# Values estimated by a neural network for possibly hypothetical materials (not simulated directly)

tetragonal LaVO₄ (I4₁/amd), (100) slab, from the bulk band edges by ML-r²SCAN -> ionization energy 7.6 eV